Machine-learning estimates for materials that may not exist (not simulated directly):

Within ML-HSE06+SOC, the interface of ZnS1−xSex (x = 0.5625) with InxGa1−xP (x = 0.125) grown on GaAs0.9375Sb0.0625(110) (remark: this method failed a lab check) is found to have a valence band lineup (first layer measured from the second layer) of -0.74 eV. Within ML-HSE06+SOC, the interface of InxGa1−xP (x = 0.5) with InxGa1−xP (x = 0.1875) grown on InP(001) (remark: this method failed a lab check) is found to have a valence band lineup (first layer measured from the second layer) of -0.15 eV. Within ML-HSE06+SOC, the interface of Al0.875Ga0.125As0.625P0.375 with Si1−xGex (x = 0.84375) grown on In0.3125Al0.6875P(001) (remark: this method failed a lab check) is found to have a valence band lineup (first layer measured from the second layer) of -1.22 eV. Within ML-HSE06+SOC, the interface of InxAl1−xP (x = 0.6875) with In0.25Ga0.75As0.375P0.625 grown on In0.5625Ga0.4375As(001) (remark: this method failed a lab check) is found to have a valence band lineup (first layer measured from the second layer) of -0.45 eV.